Estimates, from a fitted model

# ML-estimated Debye temperature [K]; ML-estimated atomic volume Ω [Å³/atom]; ML-estimated Young's modulus E [GPa]; ML-estimated volume modulus [GPa]; ML-estimated thermal expansion coefficient [×10⁻⁶ K⁻¹]
MgSb 250 27.2 58 42.1 13.6
Ni3Si2S6 340 16.90 91 67 12.4
Ca0.18Na0.82Fe2As2 250 17.67 67 53 23.4
LuAl4 360 18.79 110 83 16.0
NaCo3As2P2 340 15.20 127 88 14.7
Ni0.85V1.5Nb0.5Se4 270 18.28 98 82 12.8
Ta5SiB2 440 13.81 411 258 6.9
NdCu0.4Te1.52Se0.48 210 27.7 68 55 13.9
LuCoCu5 300 13.70 133 127 15.1
MnPPd (Pnma) 280 14.45 128 112 13.9
Hf0.9In0.1 230 22.2 140 108 7.6
BaNi2Ge2 250 20.4 77 57 13.2
La3Y5O12 430 15.74 161 138 9.7
Ca4Sb2S 300 28.5 71 45.1 15.5
CeZr4Au 200 24.0 80 83 9.4
TbAl1.9Co0.1Pt5 280 15.82 198 195 11.1
Ti2Rh 360 15.39 127 168 10.0
V2Zr4O 290 17.48 139 141 8.8
LaAl2Au5 (I4/mmm) 190 18.72 88 117 15.4
GdPAu (P63mc) 250 20.5 118 99 12.5